# Neural-network predictions

When a-Ga0.9Nb0.1O1.6 deposited on 4H-SiC is calculated with ML-r²SCAN with hybrid band edges (remark: a learned potential made the glass; this method failed a lab check), the electron barrier height is -0.67 eV.

We ran ML-r²SCAN with hybrid band edges on amorphous Al0.9La0.1O1.5 on 4H-SiC (remark: a learned potential made the glass; this method failed a lab check) and found that its electron barrier height is 1.12 eV.